Estimated by a model fitted to DFT

The (Be_{i}–Ti_{Hf}) defect complex in baddeleyite-type hafnium oxide was studied in ML-estimated HSE06 hybrid DFT, where its binding energy Eb for EF = Ev + Eg/2 (positive = bound) equals 0.41 eV.